According to ML-r2SCAN meta-GGA, TiRh3/GaSb (001) has an energy per unit interface area of 0.36 J/m².